At the ML-r²SCAN level, AgSbSeO2F6 (P2_1/c) shows a high-frequency dielectric constant of 2.53.
According to ML-r²SCAN+rVV10 with HSE06 band edges, Cmcm MgTi2O5(110) on a Fm-3m Li2Te(110) substrate has a ΔE_v (MgTi2O5 relative to Li2Te) of -3.04 eV.
At the ML-TASK level, MnBe2CuGeO5 (I222) shows an estimated band gap of 1.86 eV.
According to ML-r²SCAN, InAlAs2(110) covered by V3B2 has an interfacial energy per unit area (γ_int) of 1.64 J/m^2.